# Output of a DFT surrogate for possibly hypothetical materials (not simulated directly)

ML-r2SCAN+rVV10 with HSE06 band edges predicts that the Fm-3m LaBi (100)/I4/mmm Ba4Sb2O (001) contact (remark: this method failed a lab check) has an n-type Schottky barrier of 0.44 eV. ML-r2SCAN+U gives VMgBiO5 in P-1 (remark: without LO-TO splitting) a highest optical phonon frequency at Γ of 912 1/cm. ML-r2SCAN+U predicts that the (100) surface of Ba2NiPoO6 in C2/m has a VBM depth below vacuum of 4.75 eV. ML-r2SCAN+rVV10 gives monolayer WSSe (S side down) on ZrC(100) an unrelaxed interfacial cleavage energy of 0.54 J/m^2. ML-r2SCAN+rVV10 gives Ho2Cs4S3I2O13 in P212121 a m_e* of 2.49 m0. ML-DFT-r2SCAN gives a neutral antimony vacancy in Sc4ErSbAs4 in I4/m (Sb-rich) an energy of formation of 2.64 eV. an ML model of a learned potential predicts that amorphous Y58Si36La6 oxide has a density of 4.40 g/cm3. ML-r2SCAN+U and HSE06 gives Ti2CoBa4O10 in Cmce a high-frequency relative permittivity of 4.46. ML-DFT-r2SCAN predicts that an amorphous SiO2–HfO2 dielectric stack whose Ba–W–O interlayer contains 10.9×10¹⁴ cations per square centimetre (50% Ba and 50% W) (remark: a learned potential made the glass; this method failed a lab check; the HfO2 is largely crystalline) has a threshold voltage shift ΔV_th of -0.815 V. ML-DFT-r2SCAN gives Zr2MoCo in P4/mmm a bulk elastic modulus of 139 GPa. ML-DFT-r2SCAN gives Sn7Li in P4/nmm a bulk elastic modulus of 42.1 GPa. ML-DFT-r2SCAN gives Zn6HfMn2 in P6/mmm a ħω_p of 3.75 eV. ML-r2SCAN+rVV10 predicts that P63/mmc Mg3BN3 (10-12) with a Pbca HfO2 (010) overlayer (remark: this method failed a lab check) has a work of separation of 2.39 J/m^2. ML-r2SCAN+U gives V2NiCrO8 in P-3m1 a bulk elastic modulus of 120 GPa. ML-DFT-r2SCAN gives Zn3Sc5Hf3B2 in R-3c a ħω_p of 1.84 eV. ML-DFT-r2SCAN gives Ti27Sc24Ca4Sr2 in Pmmm a predicted energy band gap of 0.00 eV.